Surrogate-model predictions

SrNb4O6(001) with a WB(001) overlayer by estimated r²SCAN+rVV10 => work of separation per unit area 1.53 J/m^2
CuGaSe2(110) with a BaO2(001) overlayer by estimated r²SCAN+rVV10 => work of separation per unit area 0.51 J/m^2
BeS(110) with a MgBr2(0001) overlayer by estimated r²SCAN+rVV10 => work of separation per unit area 0.2 J/m^2
Pm-3m KTaO3(110) on F-43m GaP(100) by estimated r²SCAN+rVV10 => work of separation per unit area 0.76 J/m^2